Machine-learning estimates, not calculations

- P63/mmc Re(10-10) on P-3m1 CaMg2Sb2(0001): ML-predicted r2SCAN+rVV10 (remark: this method failed a lab check: work of separation) work of separation 2 J/m²
- I4/mmm Pt2Si(112) on Fm-3m Rh(100): ML-predicted r2SCAN+rVV10 work of separation 4.1 J/m²
- Fm-3m Co2MnAl(110) on Fm-3m Ir2P(110): ML-predicted r2SCAN+rVV10 work of separation 4.6 J/m²
- P-3m1 ThCu2P2(0001) on P63/mmc MoTe2(0001): ML-predicted r2SCAN+rVV10 work of separation 0.5 J/m²
- Ca(001) on Si-ended Mo5Si3(110) (W5Si3 structure): ML-predicted r2SCAN+rVV10 (remark: this method has passed no lab check, and failed one on pairs that react) work of separation 2.2 J/m²
- tetragonal TiAl3 (001) covered by cubic LuIr2 (100): ML-predicted r2SCAN+rVV10 work of separation 4.7 J/m²
- cubic BaSnO3 (100) covered by monoclinic As2Se3 (010): ML-predicted r2SCAN+rVV10 work of separation 0.4 J/m²
- rhombohedral SmSI (0001) covered by orthorhombic BaMgF4 (010): ML-predicted r2SCAN+rVV10 work of separation 0.2 J/m²
- P63/mcm Sc5Ge3(10-10) on P63/mmc Ti(0001): ML-predicted r2SCAN+rVV10 work of separation 3.6 J/m²
- hexagonal YSi2 (11-20) covered by orthorhombic MoGe2 (001): ML-predicted r2SCAN+rVV10 work of separation 2.5 J/m²
- I4/mmm HfH2(112) on Fm-3m Ag(110): ML-predicted r2SCAN+rVV10 work of separation 2 J/m²
- tetragonal TaP (001) covered by cubic YbPd (110): ML-predicted r2SCAN+rVV10 work of separation 3.1 J/m²
- Mg (0001) bonded to LiTaO3 (10−10) (lithium niobate type): ML-predicted r2SCAN+rVV10 (remark: this method failed a lab check: a work of adhesion's change between two substrates) work of separation 1.2 J/m²
- cubic HfPdSn (110) covered by hexagonal CoSn (0001): ML-predicted r2SCAN+rVV10 (remark: this method failed a lab check: work of separation) work of separation 3.4 J/m²
- tetragonal CuInS2 (110) covered by cubic YSe (100): ML-predicted r2SCAN+rVV10 (remark: this method failed a lab check: work of separation) work of separation 1.2 J/m²
- rhombohedral CdCN2 (01-12) covered by monoclinic Cu2SiS3 (010): ML-predicted r2SCAN+rVV10 work of separation 1.2 J/m²